Estimates, from a fitted model

Al6 Cu4 Mo1 O16 is associated with an ML-estimated transverse sound speed of 4.54 km s⁻¹.